Surrogate-model predictions for real and hypothetical materials (not first-principles results)

Crystal	Method	Remark	Work of interfacial separation [J m⁻²]
orthorhombic CuTe (001) deposited on rock-salt HoS (100)	ML-r2SCAN+rVV10	this method failed a lab check	1.19